Formula & Symmetry & Case & Theory & Remark & Result \\
\hline
orthorhombic AsCa$_2$Ge$_2$Li & Pnnm & - & ML-DFT-r2SCAN & - & modulus of elasticity in shear 34.6 GPa \\
FeTa3O9 & Pmc21 & (210) surface, from the bulk band edges & ML-DFT-HSE06 & - & ionization potential 8.73 eV \\
indium antimonide (110) [F$\bar{4}$3m]/gadolinium titanate (100) [Fd$\bar{3}$m] & - & - & ML-r²SCAN+rVV10 with HSE06 band edges & 4f levels left out & ΔE$_v$ (film relative to the substrate) 3.33 eV \\
orthorhombic CrSe$_3$Th & Pnma & - & ML-r²SCAN and HSE06 & - & high-frequency dielectric constant ε$_∞$ 9.1 \\
tetragonal Hf$_2$O$_5$Se$_2$Tb$_2$ & I4/mmm & - & ML-DFT-r2SCAN & without LO-TO splitting & highest Γ-point phonon frequency 880 cm^-1 \\
technetium/amorphous hafnium silicate stack & - & - & ML-DFT-r2SCAN & a learned potential made the glass; this method failed a lab check & effective workfunction Φ$_{eff}$ 4.33 eV \\
cubic Ni$_3$PtSb$_4$Sr$_2$ & I$\bar{4}$3m & - & ML-DFT-r2SCAN & - & incompressibility 87 GPa \\
(100) orthorhombic AgBaDy$_5$Nd$_5$O$_8$ surface & Pmm2 & - & an ML model of the study of adsorption in HSE06 (starting from r²SCAN's structures) & - & E$_{ads}$(H) from HSE06 -1.01 eV \\
Fm-3m Al(110) on Pm-3m UO3(100) & - & - & ML-r²SCAN+rVV10 & this method failed a lab check & work of separation per unit area 1.92 J m⁻² \\
cubic ordered Hf$_{0.5}$Zr$_{1.5}$C & P4$_3$32 & - & ML-DFT-r2SCAN & - & plasma energy 2.35 eV \\
hexagonal KPRb$_2$S$_3$Te$_2$ & P6$_3$mc & - & ML-DFT-r2SCAN & - & modulus of elasticity in shear 6.4 GPa \\
gold(001) on top of MnP-structured platinum silicide (210) & - & - & ML-r²SCAN+rVV10 & this method failed a lab check & interface separation energy 2.40 J m⁻² \\
amorphous Be$_{0.8}$Y$_{0.2}$O$_{1.1}$ on a 4H-SiC substrate & - & - & ML-r²SCAN with hybrid band edges & a learned potential made the glass; this method failed a lab check & conduction band offset (barrier for electrons) 1.41 eV \\
(11$\bar{1}$) monoclinic La$_2$O$_7$Te$_2$ surface & C2/m & - & ML-DFT-r2SCAN & - & ionization potential 5.76 eV \\
(100) monoclinic Al$_{23}$Ce$_4$Ni$_6$ surface & C2/m & - & ML-DFT-r2SCAN & - & work function φ 4.00 eV \\
In$_6$WO$_{12}$(11$\bar{2}$0) [R$\bar{3}$]/thulium oxyiodide (001) [P4/nmm] & - & - & ML-r²SCAN+rVV10 with HSE06 band edges & 4f levels left out & ΔE$_v$ (film relative to the substrate) 0.25 eV \\
monoclinic HO$_4$SeY$_3$ & P2 & - & ML-DFT-HSE06 & - & estimated VBM–CBM gap 3.18 eV \\
Ca4HfO6 & R-3c & - & ML-DFT-r2SCAN & - & static ε$_r$ 22.9 \\
monoclinic N$_2$OSr$_4$ & P2$_1$/c & vacant strontium site & ML-r²SCAN with HSE06 band edges & further charges may be stable & (0/−) level relative to the valence band maximum 0.65 eV \\
monoclinic AsBi$_{11}$F$_{36}$ & C2 & - & ML-DFT-r2SCAN & - & modulus of elasticity in shear 28.3 GPa \\
LaPd5Sn & P4/mmm & - & ML-DFT-r2SCAN & - & plasma energy 3.98 eV \\
orthorhombic Co$_2$PdV$_6$Zn$_7$ & Immm & neutral vacant vanadium site, V-rich regime & ML-DFT-r2SCAN & - & ΔE$_f$ 1.53 eV \\
tetragonal Ir$_3$O$_6$Sc$_2$TiZn & P4mm & - & ML-DFT-r2SCAN & - & unscreened plasma frequency ω$_p$ from the r²SCAN functional 4.24 eV \\
sodium(110) on top of fluorite-structured thorium dioxide (111) & - & - & ML-r²SCAN+rVV10 with HSE06 band edges & - & Schottky barrier to the conduction band 1.27 eV \\